Within ML-DFT-r2SCAN, Pd₁₀Ag₆Ga₆Ti₃ (P3m1, trigonal) is found to have a vibrational contribution to the free energy at 1000 K of -444 meV atom⁻¹. Al₃EuPb₂O₈ (Pbca, orthorhombic) was studied in ML-DFT-r2SCAN, where its vibrational contribution to the free energy at 1000 K equals -235 meV atom⁻¹. IrAl₄C₄Br₃O₁₆ (R3̄, rhombohedral) was studied in ML-DFT-r2SCAN, where its vibrational contribution to the free energy at 1000 K equals -130 meV atom⁻¹. Co₄MgP₁₂O₃₆ (P1, triclinic) was studied in ML-r2SCAN+U, where its vibrational contribution to the free energy at 1000 K equals -140 meV atom⁻¹. Within ML-DFT-r2SCAN, BONH₂ (P2₁2₁2₁, orthorhombic) is found to have a vibrational contribution to the free energy at 1000 K of 44 meV atom⁻¹. Within ML-r2SCAN+rVV10, Al₆AsP₅ (Cm, monoclinic) is found to have a vibrational contribution to the free energy at 1000 K of -249 meV atom⁻¹. SrI₂ (strontium diiodide) (Pnma, orthorhombic) was studied in ML-r2SCAN+rVV10, where its vibrational contribution to the free energy at 1000 K equals -583 meV atom⁻¹. Within ML-DFT-r2SCAN, Co₂EuP₂ (I4/mmm, tetragonal) is found to have a vibrational contribution to the free energy at 1000 K of -319 meV atom⁻¹.